Surrogate-model predictions

zinc-blende GaAs, Be on Ga's site next to Li on Ga's site / estimated HSE06 (remark: shallow levels aren't counted) / -1/-2 level relative to the VBM 0.32 eV
monoclinic ZrO2, Sn atom occupying a Zr site paired with a Be interstitial / ML-HSE06 (remark: shallow levels aren't counted) / ε(0/-2) referenced to the valence band edge 4.81 eV
HfO2, Ba interstitial [+2], monoclinic / ML-r2SCAN / long-range migration barrier 2.43 eV
wurtzite AlN, nearest-neighbor pair of a N interstitial and an extra, interstitial Fe atom / estimated HSE06 / fixed-charge binding energy for Fe_i(+1) + N_i(-1) → Fe_i–N_i(0) 1.77 eV
bixbyite In2O3, N interstitial beside C substituting for O / ML-predicted HSE06 (remark: shallow levels aren't counted) / transition level below conduction band (+5/+3) 1.12 eV
litharge-type SnO, 1NN complex of the H_i defect with P substituting for O / estimated HSE06 / binding energy (positive if they attract) (P_O(-1) + H_i(+1) → P_O–H_i(0)) 0.61 eV
fluorite CaF2, first-neighbour pair formed by a single Si atom replacing Ca and one Be atom in an interstitial position / ML-predicted HSE06 (remark: shallow levels aren't counted) / ε(+2/0) − E_V 6.74 eV
zinc-blende GaP, Pd interstitial carrying total charge 0 / ML-predicted r2SCAN / diffusion barrier 0.47 eV
α-quartz SiO2, Nb on Si's site next to Zr on Si's site / ML-estimated HSE06 / binding energy at E_F = the conduction band's bottom 0.34 eV
4H-SiC, hafnium substituting for carbon beside fluorine on the carbon site / ML-estimated HSE06 (remark: shallow levels aren't counted) / +3/+2 level relative to the VBM 0.66 eV
Al2O3 [C2/m], F in interstitial configuration in the +1 charge state, θ-phase / estimated r2SCAN / energy barrier for diffusion (excluding formation) 1.31 eV
wurtzite GaN, Ca on Ga's site next to interstitial N / ML-predicted HSE06 / binding energy of the complex formed via Ca_Ga(0) + N_i(+1) → Ca_Ga–N_i(+1) 1.38 eV
Y2O3 [Ia-3], migration of interstitial Cu, bixbyite, charge 0 / ML-r2SCAN / migration enthalpy 0.75 eV
rhombohedral LaAlO3, single Sb atom replacing Al next to the Si_Al substitutional defect / ML-HSE06 (remark: shallow levels aren't counted) / transition level above valence band (+3/+1) 3.67 eV
beta-Si3N4, nearest-neighbour pair of the O interstitial and Zr at a site normally held by Si / surrogate HSE06 / binding energy of the complex formed via Zr_Si(0) + O_i(0) → Zr_Si–O_i(0) 0.95 eV
2H-WS2, Zn_W substitution next to an O_i interstitial / surrogate HSE06 / binding energy, neutral complex from neutral partners 0.65 eV